Surrogate-model predictions

- Ni₃C(101̄4)/Zr₅Al₃C(101̄0) interface: ML-estimated r²SCAN+rVV10 work of separation 4.58 J m-2
- Co₂MnGe(100)/tetragonal YSi₂(001) interface: ML-estimated r²SCAN+rVV10 work of separation 4.91 J m-2
- ZrIr₃(111)/KH(100) interface: ML-estimated r²SCAN+rVV10 (remark: this method failed a lab check: work of separation) work of separation 1.19 J m-2
- In(001)/Sb₂Se₃(100) interface: ML-estimated r²SCAN+rVV10 (remark: this method failed a lab check: work of separation) work of separation 0.37 J m-2